Calculated results with some random noise added

| Compound | Space group | System | Theory | Remark | Result |
|---|---|---|---|---|---|
| cubic Sc2O3 | - | vacant Sc site and a vacancy left by a missing O atom on neighbouring sites | approximate HSE06 | - | fixed-charge binding energy (q = -2) 1.57 eV |
| zinc-blende GaAs | F-43m | substitutional In on the Ga sublattice beside C on the As site | approximate HSE06 | - | fixed-charge binding energy (q = -1) -0.04 eV |
| α-quartz SiO2 | - | vacant Si site in the first coordination shell of As substituting for Si | approximate HSE06 | As_Si–v_Si(-1) has rearranged away from the named sites; the host may rearrange around As_Si–v_Si(-1) | equilibrium binding energy at mid-gap 2.83 eV |
| diamond-cubic Ge | - | nearest-neighbor pair of a vacancy on the germanium site and a germanium vacancy | approximate HSE06 | v_Ge–v_Ge(0) may not be converged | charge-conserving binding energy for v_Ge(0) + v_Ge(0) → v_Ge–v_Ge(0) 2.16 eV |
| HfO2 | Pca21 | Sr on Hf's site next to Ta on Hf's site | approximate HSE06 | some electrons of Sr_Hf–Ta_Hf(-4) may be the host's own | binding energy of the complex formed via Sr_Hf(-2) + Ta_Hf(-2) → Sr_Hf–Ta_Hf(-4) -0.33 eV |
| rhombohedral LaAlO3 | - | Sr_La substitutional defect next to a vacancy on the Al sublattice | approximate HSE06 | the host may rearrange around Sr_La–v_Al(+1); a lower state of Sr_La–v_Al(+1) may be missing; the host may rearrange around v_Al(+2); a lower state of v_Al(+2) may be missing | defect-pair binding energy for Sr_La(-1) + v_Al(+2) → Sr_La–v_Al(+1) 1.32 eV |
| ZrSiO4 | I41/amd | Y_Zr substitutional defect with F at a site normally held by O as its nearest neighbour | approximate HSE06 | - | binding energy, neutral complex from neutral partners 5.96 eV |
| 4H-SiC | - | complex of substitutional phosphorus on the carbon sublattice and sulfur replacing a carbon atom | approximate HSE06 | - | binding energy (positive if they attract) (P_C(+1) + S_C(0) + e⁻ → P_C–S_C(0)) 0.35 eV |
| crystalline InGaZnO4, with Ga and Zn ordered in rows | - | O vacancy next to Zn on the Ga sublattice | approximate HSE06 | - | pair binding energy at total charge +1 1.12 eV |
| α-Al2O3 | R-3c | nearest-neighbor pair of a Ti atom occupying an Al site and substitutional Ca on the Al sublattice | approximate HSE06 | - | binding energy (positive if they attract) (Ca_Al(-1) + Ti_Al(+1) → Ca_Al–Ti_Al(0)) 1.33 eV |
| wurtzite BeO | - | vacancy of Be next to a vacancy of O | approximate HSE06 | - | binding energy (positive if they attract) (v_Be(-2) + v_O(+2) → v_Be–v_O(0)) 3.91 eV |
| monoclinic ZrO2 | - | strontium on the zirconium site next to a missing oxygen atom | approximate HSE06 | the host may rearrange around Sr_Zr–v_O(+2); the host may rearrange around Sr_Zr(0) | binding energy associated with Sr_Zr(0) + v_O(+2) → Sr_Zr–v_O(+2) 0.94 eV |
| wurtzite GaN | P63mc | B on Ga's site next to Mn on Ga's site | approximate HSE06 | - | complex binding energy, B_Ga(0) + Mn_Ga(0) → B_Ga–Mn_Ga(0) 0.31 eV |
| fluorite CaF2 | - | Y on the Ca sublattice next to an interstitial F atom | approximate HSE06 | the host may rearrange around Y_Ca–F_i(-2); the host may rearrange around Y_Ca(-1) | fixed-charge binding energy (q = -2) 0.03 eV |
| β-Ga2O3 | - | Ca on Ga's site next to Fe on Ga's site | approximate HSE06 | - | complex binding energy for total charge 0 0.64 eV |
| β-Si3N4 | - | Mg_Si-Mg_Si pair | approximate HSE06 | the host may rearrange around Mg_Si–Mg_Si(+1); a lower state of Mg_Si–Mg_Si(+1) may be missing | binding energy at E_F = the valence band's top 2.09 eV |
| silicon | - | complex of interstitial F and Sb occupying one Si site at nearest-neighbour separation | approximate HSE06 | - | neutral complex dissociation energy 1.39 eV |
| 2H-WS2 | - | C on S's site next to C on S's site | approximate HSE06 | - | reaction energy gain for C_S(-1) + C_S(-1) → C_S–C_S(-2) 0.54 eV |
| C-type Y2O3 | - | Ca on Y's site next to Ca on Y's site | approximate HSE06 | - | neutral complex dissociation energy 1.24 eV |
| molybdenite (MoS2) | P63/mmc | vacancy on the Mo sublattice directly beside a single Mo vacancy | approximate HSE06 | v_Mo–v_Mo can rearrange into a lower defect | binding energy with pair and constituents neutral 2.99 eV |
| wurtzite AlN | - | Hf on Al's site next to a vacancy of Al | approximate HSE06 | v_Al can rearrange into a lower defect | binding energy (positive if they attract) (Fermi level at mid-gap) 2.39 eV |
| bixbyite In2O3 | - | Zr-on-In substitution immediately neighbouring substitutional Ga on the In site | approximate HSE06 | - | binding energy (positive if they attract) (Ga_In(0) + Zr_In(+1) → Ga_In–Zr_In(+1)) 0.08 eV |
| HfZrO4 | Pc | N_O-N_O pair, an ordered alloy | approximate HSE06 | - | charge-conserving binding energy for N_O(0) + N_O(+1) → N_O–N_O(+1) 2.78 eV |
| tetragonal GeO2 | - | complex of the Al-on-Ge substitution and the O monovacancy at nearest-neighbour separation | approximate HSE06 | - | binding energy at E_F = the valence band's top 0.82 eV |